Y<sub>2</sub>O<sub>6</sub>S [No. 142]
functional: ML-r2SCAN meta-GGA
hole mass (in the ab plane): 2.23 m_e

Ag2MgGeSe2S2 [C2]
functional: ML-r2SCAN+rVV10 and r2SCAN
largest shear d: 15.8 pC/N

SeInSn<sub>3</sub> [No. 63]
functional: ML-r2SCAN meta-GGA
wavelength (dip in reflectance): 532 nm

C<sub>11</sub>H<sub>12</sub>V<sub>2</sub>O<sub>4</sub>W [No. 2]
functional: ML-r2SCAN+SOC
valence spin splitting: 0.00 meV

Ce(001)/ZnTiO<sub>3</sub>(0001) (ilmenite structure) interface
functional: ML-r2SCAN+rVV10
spacing: 1.69 Å

I4<sub>1</sub>/amd Sn(100)/I4/mcm CuAl<sub>2</sub>(110) interface
functional: ML-r2SCAN+rVV10
contact potential: -0.39 eV

BiMg<sub>2</sub>CaAs [No. 156]
functional: ML-r2SCAN+rVV10
vibrational free energy (50 K): 29.5 meV/atom

Cr<sub>2</sub>Al<sub>8</sub>Ta<sub>7</sub>SrO<sub>36</sub> [No. 139]
functional: ML-r2SCAN+U
permittivity at 633 nm (ε2): 1.2